Estimates for ideal, clean interfaces

When a film of ZrSi (001) [Cmcm] on HfSi2 (021) [Cmcm] is calculated with ML-predicted r2SCAN+rVV10, the work of separation is 2.6 J/m².
When a film of LuIr2 (100) [Fd-3m] on Zn3Mo2O9 (001) [P21/m] is calculated with ML-predicted r2SCAN+rVV10 (remark: this method failed a lab check: work of separation), the work of separation is 2.1 J/m².